Estimates, from a fitted model

Columns: ML-estimated volume per atom V₀ [Å³]; ML-estimated maximum zone-centre phonon frequency [cm⁻¹]; ML-estimated formation enthalpy per atom [eV/atom]; ML-estimated Debye temperature [K]
As1 Bi1 O7 Zn3 13.09 870 -1.61 331
Ca1 Cu5 Ge3 O13 Sr1 12.13 830 -1.77 443
NdH4C6Ga2O7 11.88 3000 -1.21 343
Sr2PdSe3O9 16.13 850 -1.71 269
Ho0.99Sc0.01 31.2 130 -0.08 190
C1 Fe5 Si1 10.68 600 -0.14 475
As2 Fe1 Y6 (P-62m, hexagonal) 24.9 200 -0.78 276
RbCu0.75Zn0.25CeO3 16.22 640 -2.43 309
F7 H1 K1 V1 13.78 1600 -2.65 235
Ba9 Cr1 In3 Sb11 36.1 200 -0.91 179
Tl2In2SeO3 (C2/c) 20.6 570 -1.16 175
Ca1 Cs1 Ge1 H1 (P4/nmm, tetragonal) 28.7 1000 -0.49 197
B1 K1 O4 Se2 16.12 1100 -1.55 264
BaAsS 29.0 350 -1.55 224
C1 K3 Mg1 O7 P1 (P21/m, monoclinic) 13.76 1500 -2.46 412
Co1 In5 Y1 22.0 210 -0.32 263
Ba1 Pd2 Si2 (I4/mmm, tetragonal) 20.9 330 -0.75 264
MgCd3Sb2S4O15 14.69 1000 -1.58 283
Re24Ru5 14.48 170 -0.09 418
Eu1 Ga4 S8 Zn1 21.8 410 -1.20 285
Cl10 Hg1 O2 Se2 26.2 750 -0.48 136
Au1 Br4 Li1 27.6 350 -0.71 125
Bi2 Cl1 Ga1 O4 15.68 630 -1.59 290
Fe2 Ge1 O8 Sm2 (Pbcn, orthorhombic) 12.29 770 -2.63 459
Al2 Cs2 Li1 O6 Tb1 15.52 830 -3.00 365
Br3 Er1 Rb1 33.8 180 -2.00 140
Al2 Fe1 Lu6 23.8 250 -0.29 225
KBH3C6F5 12.27 3000 -1.18 247
Ag2 F1 Mg1 P1 S4 19.92 650 -0.95 234
La2Co2.55Fe0.45 (Cmce) 20.2 240 -0.09 185
As4 Li2 Mo3 O20 12.63 1100 -1.75 410
SbH3C3Br2O 17.10 3200 -0.23 164